A fitted model's guesses for real and hypothetical materials

With ML-HSE06, we obtain for Mn2PdS4 (space group Fd-3m) a predicted band-gap energy of 0.00 eV. With ML-r2SCAN+rVV10, we obtain for Cs2BaCeTe4 (space group I41/amd, no. 141) a hole effective mass of 1.17 m0. With ML-r2SCAN, we obtain for phosphorus in nickel at 650 K a Gibbs energy of GB segregation of -1.03 eV. With ML-r2SCAN with HSE06 band edges, we obtain for a vanadium atom occupying a lithium lattice site in CsLiZnPo2 (space group I-4m2, no. 119) (in the growth limit that most favours this defect) (remark: further charges may be stable) a formation energy ΔEf with the Fermi level at the center of the bandgap of 0.90 eV. Calculations on the Dy3Ru2Al3 (010) surface (space group Cmcm, no. 63) with ML-r2SCAN yield a r²SCAN adsorption energy of H of -0.79 eV. Calculations on BiB2S4 (space group P4/nnc, no. 126) with ML-DD-r2SCANH with spin-orbit coupling yield a predicted band-gap energy of 2.84 eV. Calculations on the (101) surface of Hf4C2N (space group C2/m) with ML-PBEsol yield a surface energy γ of 2.11 J/m². With ML-r2SCAN, we obtain for the Mn3Si (110) surface (space group Pm-3n, no. 223) a work function of 4.10 eV. With ML-r2SCAN+rVV10, we obtain for Cs3In2AlSe6 (space group I4/mcm, no. 140) an incompressibility of 21.9 GPa. With ML-PBEsol, we obtain for Ba7Fe16AlO16 (space group I-42m) an incompressibility of 106 GPa. With ML-r2SCAN, we obtain for Ba2Au4Ga3Sn (space group Amm2, no. 38) a plasma frequency of 3.90 eV. With ML-r2SCAN+rVV10 with HSE06 band edges, we obtain for the AlB2-type YSi2(10-10)/orthorhombic KAs(001) interface (remark: this method failed a lab check) a Schottky barrier height for electrons of 1.09 eV. Calculations on Y9Zr3TaPt3N2 (space group P-1, no. 2) with ML-r2SCAN yield an incompressibility of 90 GPa. Calculations on Be3Al4Zn2B6H30 (space group P-1, no. 2) with ML-HSE06 yield a predicted band-gap energy of 4.79 eV. With ML-r2SCAN, we obtain for NbMnGeC (space group P-3m1, no. 164) an incompressibility of 172 GPa. Calculations on Cu(111) on Y2Si2O7(110) (thortveitite structure) with ML-r2SCAN+rVV10 with HSE06 band edges yield a Schottky barrier height for electrons of 2.59 eV.